Surrogate-model predictions

{"compound": "Hf0.5Zr0.5O2 in hafnia's polar orthorhombic form, with Hf and Zr in alternate (001) planes", "system": "C_O substitutional defect as a nearest neighbour of substitutional Fe on the Hf site", "method": "estimated HSE06", "binding energy with the Fermi level at mid-gap [eV]": 2.63}
{"compound": "bulk hexagonal BN", "system": "complex of Re substituting for B and Si replacing a B atom", "method": "surrogate HSE06", "binding energy (positive if they attract) (Re_B(-1) + Si_B(-1) → Re_B–Si_B(-2)) [eV]": 0.84}
{"compound": "HfO2", "space_group": "Pca21", "system": "Co at an interstitial site next to substitutional Br on the O site", "method": "estimated HSE06", "binding energy of the +2 complex [eV]": 0.03}
{"compound": "diamond (C)", "system": "nearest-neighbor pair of Sn at a C site and a F atom occupying a C site", "method": "ML-predicted HSE06", "binding energy (positive if they attract) (F_C(-1) + Sn_C(0) → F_C–Sn_C(-1)) [eV]": 4.83}
{"compound": "silicon", "system": "silicon vacancy paired with a nickel atom at an interstitial site", "method": "surrogate HSE06", "complex binding energy for total charge -2 [eV]": 1.5}
{"compound": "α-quartz SiO2", "space_group": "P3221", "system": "Na on Si's site next to interstitial K", "method": "ML-predicted HSE06", "binding energy for Na_Si(-3) + K_i(+1) → Na_Si–K_i(-2) [eV]": 3.22}
{"compound": "wurtzite GaN", "system": "In occupying one Ga site with one Na atom in place of a host Ga atom as its nearest neighbour", "method": "surrogate HSE06", "binding energy of the neutral pair [eV]": 0.04}
{"compound": "4H-SiC", "system": "complex of N in place of one C atom and Ti at a C site", "method": "surrogate HSE06", "reaction energy gain for N_C(+1) + Ti_C(+2) → N_C–Ti_C(+3) [eV]": -0.39}
{"compound": "wurtzite ZnO", "system": "complex of substitutional yttrium on the zinc sublattice and interstitial beryllium", "method": "surrogate HSE06", "binding energy (positive if they attract) (Y_Zn(+1) + Be_i(+2) + 2 e⁻ → Y_Zn–Be_i(+1)) [eV]": -0.42}
{"compound": "β-Ga2O3", "space_group": "C2/m", "system": "chlorine atom occupying an oxygen site paired with antimony at a gallium site", "method": "estimated HSE06", "binding energy evaluated at the host's own trapped hole's level [eV]": -1.09}
{"compound": "theta-Al2O3", "space_group": "C2/m", "system": "interstitial K beside a S atom occupying an O site", "method": "estimated HSE06", "binding energy for S_O(0) + K_i(+1) → S_O–K_i(+1) [eV]": 0.14}
{"compound": "monoclinic ZrO2", "space_group": "P21/c", "system": "Ba substituting for Zr next to Y substituting for Zr", "method": "estimated HSE06", "binding energy for Ba_Zr(-2) + Y_Zr(-1) → Ba_Zr–Y_Zr(-3) [eV]": -0.25}
{"compound": "HfSiO4", "space_group": "I41/amd", "system": "Na-on-Si substitution in the first coordination shell of a single H interstitial", "method": "estimated HSE06", "binding energy of the pair in charge state +2 [eV]": 0.94}
{"compound": "rutile SnO2", "space_group": "P42/mnm", "system": "As replacing an O atom paired with Si on the Sn site", "method": "ML-HSE06", "defect-pair binding energy for As_O(-1) + Si_Sn(0) → As_O–Si_Sn(-1) [eV]": 0.63}
{"compound": "rhombohedral LaAlO3", "system": "Mn_Al substitutional defect and the Hf-on-La substitution side by side", "method": "estimated HSE06", "binding energy (positive if they attract) (Hf_La(+1) + Mn_Al(0) → Hf_La–Mn_Al(+1)) [eV]": 0.28}
{"compound": "InGaZnO4", "space_group": "P2/m", "system": "S on O's site next to W on In's site, an ordered alloy", "method": "surrogate HSE06", "binding energy (attraction positive) for S_O(0) + W_In(+2) → S_O–W_In(+2) [eV]": 0.03}